Compound  Symmetry  System  Functional  Formation energy [eV]
Hf2V3Mo2O17  Pccm  neutral O vacancy, O-rich  ML-r2SCAN+rVV10  4.20
Al5As3Se3  Pmm2  neutral Al vacancy, Al-rich  ML-r2SCAN+rVV10  3.84
Mg3AsN  #74  neutral N monovacancy (V_N), nitrogen chemical potential at its upper limit  ML-r²SCAN  4.26
La3FeSi3  #12  neutral Si monovacancy (V_Si), silicon chemical potential at its upper limit  ML-r²SCAN  2.12
Ni4CuGa3  P4/mmm  neutral Ni vacancy, Ni-rich  ML-r²SCAN  0.56
Ta8C7  #212  neutral Ta monovacancy (V_Ta), tantalum chemical potential at its upper limit  ML-r²SCAN  3.65
Pt5AuZn4  #123  neutral Pt monovacancy (V_Pt), platinum chemical potential at its upper limit  ML-r²SCAN  0.99
SiSe2  #72  neutral Se monovacancy (V_Se), selenium chemical potential at its upper limit  ML-r2SCAN+rVV10  2.07
PbTb2PdO5  #127  neutral O monovacancy (V_O), oxygen chemical potential at its upper limit  ML-r²SCAN  3.25
NO(AsO4)  #19  neutral N monovacancy (V_N), nitrogen chemical potential at its upper limit  ML-r²SCAN  3.32
Sb3Pt5  #72  neutral Sb monovacancy (V_Sb), antimony chemical potential at its upper limit  ML-r²SCAN  0.92
Si4Ga2As2S3  #166  neutral S monovacancy (V_S), sulfur chemical potential at its upper limit  ML-r²SCAN  3.35
InTa3N6  Pna21  neutral N vacancy, N-rich  ML-r²SCAN  1.39
Fe7Ni  I4/mmm  neutral Ni vacancy, Ni-rich  ML-r²SCAN  2.12
Cu2B2TeS3  #5  neutral S monovacancy (V_S), sulfur chemical potential at its upper limit  ML-r²SCAN  2.78
Si3VO6  R-3  neutral O vacancy, O-rich  ML-r²SCAN  5.82
Bi12SiO20  I23  neutral O vacancy, O-rich  ML-r²SCAN  3.36
Y2Co2Si  #15  neutral Si monovacancy (V_Si), silicon chemical potential at its upper limit  ML-r²SCAN  3.35
ScAuS2  #166  neutral S monovacancy (V_S), sulfur chemical potential at its upper limit  ML-r2SCAN+rVV10  2.72
ZrSi2  P6/mmm  neutral Zr vacancy, Zr-rich  ML-r²SCAN  2.85
MgCoN2O7  C2  neutral O vacancy, O-rich  ML-r2SCAN+U  1.76
V3Al  #223  neutral vanadium monovacancy (v_V), vanadium chemical potential at its upper limit  ML-r²SCAN  2.34
BaFe2Ge2  #139  neutral Ba monovacancy (V_Ba), barium chemical potential at its upper limit  ML-r²SCAN  3.42
Na2TcBr6  #136  neutral Na monovacancy (V_Na), sodium chemical potential at its upper limit  ML-r2SCAN+rVV10  4.23
C9H12N2O2S  #4  neutral O monovacancy (V_O), oxygen chemical potential at its upper limit  ML-r2SCAN+rVV10  2.28
Na5InSe4  #61  neutral Se monovacancy (V_Se), selenium chemical potential at its upper limit  ML-r2SCAN+rVV10  2.69
BePtSiO5  #15  neutral O monovacancy (V_O), oxygen chemical potential at its upper limit  ML-r²SCAN  2.99
MgAg5Au5  #2  neutral Mg monovacancy (V_Mg), magnesium chemical potential at its upper limit  ML-r²SCAN  1.79
LiLuO2  #166  neutral O monovacancy (V_O), oxygen chemical potential at its upper limit  ML-r²SCAN  7.20
Mo6FeSn3N2  #4  neutral N monovacancy (V_N), nitrogen chemical potential at its upper limit  ML-r²SCAN  1.34
Nd2Al8P2Ir5Pt2  #187  neutral P monovacancy (V_P), phosphorus chemical potential at its upper limit  ML-r²SCAN  2.23
NbZrO4  #141  neutral Nb monovacancy (V_Nb), niobium chemical potential at its upper limit  ML-r²SCAN  1.05